Estimates, from a fitted model

Each compound, then its ML-estimated hardness [GPa]
Cu3Te4As = 2.06
Pt1.299Ir0.012Fe1.7Ni0.962Cu0.027 = 2.47
Bi4Cu12S13 = 1.76
Mn2Eu6Si6Te3O29 = 7.5
Ge2Ru = 7.3
FeNb4C3 = 9.8
Cd2P = 1.72
Sb0.989Ir0.993Os0.01Pt0.009Se0.993 = 10.8
Ti2Al4SnC4 = 7.7
Ti0.89Mn0.11C = 29.4
Al2RbP3H2O12 = 7.0
Y2Te3 = 2.13
Mo2Fe10Er = 8.0
Ta2AlB2 = 17.5
BrN (No. 139) = 0.55
PbSb2Se2S2 = 0.63